A machine-learned model estimated all of the following values to approximate the stated functional; they are not calculations or measurements. Some random noise has been added.

Property: relaxed separation work (lower of the values for leaving the impurity on the film or on the substrate); system: a film of TiAl(101) on rutile-type IrO₂(100) with 0.10 ML of F at the interface (remark: not checked against measurements); ML-estimated r2SCAN value: 4.7 J/m^2.
At the ML-estimated HSE06 level, the E_bind for neutral pair from neutral constituents (isolated defects minus complex) for Ag_{Ge}-Be_{Ge} in α-germanium is 0.41 eV.
Turning to a substitutional nickel impurity neighboring a substitutional chlorine impurity in Si, the ML-estimated HSE06 binding energy for neutral defects (positive if bound) amounts to 1.39 eV.
ML-estimated r2SCAN puts the best-site segregation energy for interstitial Hf at the interface of Sr (fcc) on Si(110) (remark: an idealized interface) at -1.4 eV.
ML-estimated HSE06 puts the E<sub>bind</sub> (energy released on pairing) for neutral pair from neutral constituents for interstitial Co next to interstitial W in zinc-blende SiGe (F-43m, an ordered alloy) at 1.2 eV.
Method: ML-estimated HSE06; property: binding energy of the complex (energy released on pairing) for neutral defects; structure: Cu on Zn's site next to interstitial Fe in wurtzite ZnO (P63mc); value: 3.0 eV.
